Formula  Theory  Remark  Unrelaxed W_sep [J m-2]
a-Al₂O₃ with a crystalline Zr₃NbC₄ overlayer, interfacial oxygen 7 nm⁻²  ML-DFT-r2SCAN  a learned potential made the glass  1.71
a-HfO₂ with a crystalline Lu overlayer, interfacial oxygen 4.5 nm⁻²  ML-DFT-r2SCAN  a learned potential made the glass  4.67
a-SiO₂ with a BiMo overlayer  ML-DFT-r2SCAN  a learned potential made the glass  0.04
a-HfSiO₄ with a Ru₃Mn overlayer  ML-DFT-r2SCAN  a learned potential made the glass  1.17
a-ZrO₂ with a Bi₃Rh overlayer  ML-DFT-r2SCAN  a learned potential made the glass  0.13
a-HfO₂ with an InSn overlayer  ML-DFT-r2SCAN  a learned potential made the glass  0.45
AlSn on amorphous HfO2  ML-DFT-r2SCAN  a learned potential made the glass  1.55
a-HfSiO₄ with a V overlayer  ML-DFT-r2SCAN  a learned potential made the glass  2.49
Hf3Ru on amorphous HfO2 with 7 O/nm² between them  ML-DFT-r2SCAN  a learned potential made the glass  3.58
a-Al₂O₃ with a crystalline Nb₃YN₄ overlayer  ML-DFT-r2SCAN  a learned potential made the glass  1.56
crystalline RuZrC2 on amorphous HfO2  ML-DFT-r2SCAN  a learned potential made the glass  1.91
a-HfSiO₄ with a largely disordered V overlayer  ML-DFT-r2SCAN  a learned potential made the glass  2.97
Sb3Ir on amorphous Al2O3  ML-DFT-r2SCAN  a learned potential made the glass  0.19
a-ZrO₂ with a crystalline MoTa overlayer  ML-DFT-r2SCAN  a learned potential made the glass  3.18
a-HfSiO₄ with a crystalline Nb₃TiC₄ overlayer, interfacial oxygen 7 nm⁻²  ML-DFT-r2SCAN  a learned potential made the glass  1.48
IrSe on amorphous Al2O3 with 4.5 O/nm² between them  ML-DFT-r2SCAN  a learned potential made the glass  1.59
a-HfSiO₄ with a crystalline TaWN₂ overlayer, interfacial oxygen 2 nm⁻²  ML-DFT-r2SCAN  a learned potential made the glass  1.02
a-Al₂O₃ with a Ba₃Ga overlayer  ML-DFT-r2SCAN  a learned potential made the glass  2.33
Mg3Ni on amorphous Al2O3 with 4.5 O/nm² between them  ML-DFT-r2SCAN  a learned potential made the glass  2.70
a-ZrO₂ with a Ta₃Ru overlayer  ML-DFT-r2SCAN  a learned potential made the glass  3.58
a-HfO₂ with a Ni₃Zr overlayer, interfacial oxygen 2 nm⁻²  ML-DFT-r2SCAN  a learned potential made the glass  3.42
a-Al₂O₃ with a Tc₃Mo overlayer  ML-DFT-r2SCAN  a learned potential made the glass  2.24
a-HfSiO₄ with a Mo₃Cu overlayer  ML-DFT-r2SCAN  a learned potential made the glass  1.30
a-ZrO₂ with a largely disordered La overlayer  ML-DFT-r2SCAN  a learned potential made the glass  4.24